Machine-learning estimates, not calculations

| compound | space group | case | theory | result |
|---|---|---|---|---|
| HfZrO4 | Pc | F on O's site next to Si on Zr's site, an ordered alloy | ML-predicted HSE06 | pairing energy (isolated defects minus complex) for Fermi level at the host's own trapped hole's level -0.15 eV |
| wurtzite gallium nitride | No. 186 | defect pair of oxygen at the nitrogen position and hafnium at the gallium position | estimated HSE06 | pairing energy (isolated defects minus complex) for Hf_{Ga}⁺ + O_{N}⁺ + 2 e⁻ -> (Hf_{Ga}–O_{N})⁰ -0.25 eV |
| 4H-SiC | P63mc | P on Si's site next to interstitial Be | ML-estimated HSE06 | pairing energy (isolated defects minus complex) for Fermi level at the conduction band minimum 0.29 eV |
| germanium-I | - | defect pair of a potassium interstitial defect and a hydrogen interstitial defect | ML-predicted HSE06 | pairing energy (isolated defects minus complex) for Hᵢ⁻ + Kᵢ⁺ -> (Hᵢ–Kᵢ)⁰ 0.82 eV |